A fitted model's guesses for possibly hypothetical materials (not simulated directly)

We ran ML-r2SCAN meta-GGA on MgB2C2 (Cmce) and found that its average phonon frequency is 667 cm⁻¹.
We ran ML-r2SCAN+U on Na$_{6}$CoF$_{8}$ (Fm$\bar{3}$m) and found that its average phonon frequency is 237 cm⁻¹.
When Cu$_{6}$ZrWS$_{8}$ (F$\bar{4}$3m) is calculated with ML-r2SCAN meta-GGA, the average phonon frequency is 205 cm⁻¹.
When Ni$_{10}$H$_{12}$CdCl$_{4}$O$_{4}$ (P$\bar{1}$) is calculated with ML-r2SCAN+rVV10, the average phonon frequency is 674 cm⁻¹.